Estimates, from a fitted model

The ML-estimated formation energy of Cr2SnCl2O4 is -1.89 eV/atom at ambient temperature.